Surrogate-model predictions

[surrogate r2SCAN+rVV10] P-3m1 SiTe2(01-11) on I4/m Hf5Te4(110): interface separation energy = 1.3 J/m2
[surrogate r2SCAN+rVV10] Pm-3m TbMg(111) on P6/mmm La10Si8O3(10-10): interface separation energy = 1.7 J/m2
[surrogate r2SCAN+rVV10] film of hexagonal vanadium phosphide (10-10) on cubic LaMg(110): interface separation energy = 2.4 J/m2
[surrogate r2SCAN+rVV10] film of orthorhombic dicalcium silicide (001) on cubic beryllium selenide (100): interface separation energy = 1.4 J/m2
[surrogate r2SCAN+rVV10] film of L12 CuAu3(100) on β′-TaRu(101): interface separation energy = 3.7 J/m2
[surrogate r2SCAN+rVV10] film of orthorhombic platinum digermanide (110) on tetragonal gold(I) iodide (001) (remark: this method failed a lab check: work of separation): interface separation energy = 0.3 J/m2
[surrogate r2SCAN+rVV10] I41md TaAs(001) on Im-3m Cr(100): interface separation energy = 4 J/m2
[surrogate r2SCAN+rVV10] film of trigonal titanium disulfide (0001) on rhombohedral strontium nitride iodide (0001): interface separation energy = 0.2 J/m2
[surrogate r2SCAN+rVV10] film of cubic titanium carbide (100) on cubic barium sulfide (100) (remark: this method failed a lab check: work of separation): interface separation energy = 0.7 J/m2
[surrogate r2SCAN+rVV10] F-43m GaAs(110) on Fm-3m Ba2MgWO6(100): interface separation energy = 0.6 J/m2
[surrogate r2SCAN+rVV10] film of hexagonal niobium nitride (10-10) on cubic beryllium selenide (110) (remark: this method failed a lab check: work of separation): interface separation energy = 0.4 J/m2
[surrogate r2SCAN+rVV10] film of hexagonal tungsten mononitride (10-10) on emplectite BiCuS2(001) (remark: this method failed a lab check: work of separation): interface separation energy = 0.5 J/m2
[surrogate r2SCAN+rVV10] film of cubic ScPtSb(110) on orthorhombic ScAlN2(100) [wurtzite (11-20)]: interface separation energy = 1.7 J/m2
[surrogate r2SCAN+rVV10] film of L12 ScRh3(100) on cubic TaIr3(100): interface separation energy = 7.4 J/m2
[surrogate r2SCAN+rVV10] film of hexagonal ruthenium(10-10) on orthorhombic V3B4(110): interface separation energy = 5.3 J/m2
[surrogate r2SCAN+rVV10] film of trigonal tantalum hemicarbide (10-10) on fcc lead(100): interface separation energy = 2.5 J/m2
[surrogate r2SCAN+rVV10] film of hexagonal Hf5Si3(0001) on tetragonal magnesium fluoride (100) (remark: this method failed a lab check: work of separation): interface separation energy = 0.8 J/m2
[surrogate r2SCAN+rVV10] film of monoclinic Nb6C5(021) on cubic TiIr3(111): interface separation energy = 4.1 J/m2
[surrogate r2SCAN+rVV10] film of hexagonal molybdenum monocarbide (10-11) on MoSi2-type TaNi2(001): interface separation energy = 4.3 J/m2
[surrogate r2SCAN+rVV10] film of orthorhombic YGe3(010) on hexagonal cobalt(10-10): interface separation energy = 3.8 J/m2
[surrogate r2SCAN+rVV10] Cmcm SrSn(010) on P63/mmc AuSn(10-11): interface separation energy = 1.4 J/m2
[surrogate r2SCAN+rVV10] film of monoclinic gallium(III) selenide (010) on orthorhombic germanium selenide (001): interface separation energy = 0.4 J/m2
[surrogate r2SCAN+rVV10] film of tetragonal iron palladium (001) on tetragonal Cr5B3(101): interface separation energy = 5.9 J/m2
[surrogate r2SCAN+rVV10] film of α-SrBr2(100) on rhombohedral chromium triiodide (0001): interface separation energy = 0.2 J/m2
[surrogate r2SCAN+rVV10] film of CsCl-type PrHg(100) on tetragonal PZT 50/50 (110) [perovskite (100)] (remark: this method failed a lab check: work of separation): interface separation energy = 2 J/m2
[surrogate r2SCAN+rVV10] P63/mmc Tm(10-11) on Fm-3m Al(111): interface separation energy = 2.5 J/m2
[surrogate r2SCAN+rVV10] film of hexagonal tungsten carbide (11-20) on rhombohedral sodium nitrate (10-11) (remark: this method failed a lab check: work of separation): interface separation energy = 0.9 J/m2
[surrogate r2SCAN+rVV10] film of CsCl-type thallium chloride (110) on trigonal BaMg2P2(0001): interface separation energy = 0.7 J/m2
[surrogate r2SCAN+rVV10] film of orthorhombic silver copper sulfide (010) on hexagonal molybdenum disulfide (0001): interface separation energy = 0.3 J/m2
[surrogate r2SCAN+rVV10] film of tetragonal TaMoN(001) on tetragonal HfSiS(001): interface separation energy = 1 J/m2
[surrogate r2SCAN+rVV10] lead(111) on a scandium phosphate (100) substrate (remark: this method failed a lab check: a work of adhesion's change between two substrates): work of interfacial separation per unit area = 0.4 J/m2
[surrogate r2SCAN+rVV10] film of cubic iridium(111) on tetragonal dinickel boride (101): interface separation energy = 4.9 J/m2